Output of a DFT surrogate for real and hypothetical materials (not first-principles results).

## AgSbO3/Ca0.5Pb0.5Sn0.5Ti0.5O3 heterostructure grown on Sr0.5Pb0.5Zr0.75Ge0.25O3(001)
an ML model of a dielectric-dependent hybrid + SOC results
remark: this method failed a lab check
valence band offset (first layer relative to the second layer): -0.39 eV

## Ti2TaNi in No. 225
ML-r2SCAN meta-GGA results
shear elastic modulus: 54 GPa

## AgTaO3/LaAl0.25Lu0.75O3 on Ba0.5Sr0.5TiO3(001)
an ML model of a dielectric-dependent hybrid + SOC results
remark: this method failed a lab check
conduction band offset (second layer relative to the first layer): 3.09 eV

## AgAlS2 in No. 122, P_S center
ML-HSE06 hybrid DFT results
remark: further charges may be stable
(0/+1) charge transition level above the VBM: 0.28 eV